Machine-learning estimates, not calculations

- UO3 (100) on Ge (100): estimated r2SCAN+rVV10 interfacial work of separation 1.3 J m⁻²